Learned estimates of DFT results for real and hypothetical materials (not first-principles results):

ML-r2SCAN + SOC run on ZnAgGeF7 [C2/c] finished: r2SCAN gap with the coupling = 2.50 eV